Estimates, from a fitted model

Columns: ML-estimated lattice constant [Å]; ML-estimated heat of formation [eV/at.]; ML-estimated volume per atom V₀ [Å³]; ML-estimated thermal conductivity [W/(m K)]
Mn7GeO12 (I41/acd) = 9.18, -2.0, 10.37, 4.07
MgOPt₃ (P6̄2m) = 5.468, -0.9, 13.80, 21.1
SnCdEu (P6̄2m) = 5.525, -0.61, 27.9, 1.80
Ni₅K (P6/mmm) = 4.663, 0.04, 14.22, 35.2
Ti₃SnRb₂O₉ (P3̄c1) = 6.98, -2.8, 13.95, 1.82
MgZn3Ru4O12 (Im-3) = 7.64, -1.5, 10.45, 3.64
CsSnCl₀.₆₂Br₂.₃₈ (Pm3̄m) = 5.586, -1.4, 37.8, 0.63
Rh₅Sm (P6/mmm) = 5.136, -0.26, 16.86, 25.7
Cu₂BiRbF₈ (I422) = 7.44, -2.3, 14.65, 1.10
GaSmBa₃S₆ (R3̄c) = 12.15, -2.1, 26.3, 0.71
RbGe₂AsO₆ (I4₁/acd) = 9.73, -1.8, 15.52, 1.77
DyAgO2 (Fm-3m) = 3.622, -2.5, 16.37, 5.3
Al₈CoY₂ (P4/mmm) = 4.507, -0.46, 18.08, 32.1
FeLiSiO₄ (R3) = 9.01, -2.5, 10.64, 5.3
O0.95Sn0.05 (Fd-3m) = 9.32, -0.07, 15.19, 1.77
Ag₂As (P4/nmm) = 5.882, 0.04, 18.41, 15.6
Pb₀.₉₄Hg₀.₂₉₁Au₁.₆₄₉Ag₀.₁₂ (Fd3̄m) = 10.08, -0.05, 21.6, 16.7
WBr4O (I4) = 8.74, -1.0, 27.2, 0.97
CoHo₄B₁₄ (P4/mnc) = 7.61, -0.62, 10.38, 17.3
Ba₀.₅₆Pb₀.₄₄HfO₃ (Pm3̄m) = 4.373, -3.3, 14.41, 2.70
CsBa2Ni2Br9 (R-3m) = 7.76, -1.7, 31.6, 0.69
Rh₃Ga₅ (P4̄n2) = 6.47, -0.61, 14.71, 9.3
Tb₅SiS₄ (I4/m) = 7.89, -2.0, 21.9, 18.5
C₂Cu (I4/mcm) = 4.420, 0.52, 11.90, 12.8